Learned estimates of DFT results for materials that may not exist (not simulated directly).

Q: What does ML-r2SCAN give for SnTb2Te4 (space group I-42d) (remark: 4f moments left out)?
A: The total magnetic moment per atom is 0.00 Bohr magnetons per atom.